Estimates for ideal, clean interfaces

Task: estimate the estimated r2SCAN+rVV10 result for the TiN (001)/HfSi₂ (111) (C49 structure) interface (remark: this method has passed no lab check, and failed one on pairs that react).
Answer: interface separation energy 1.56 J/m2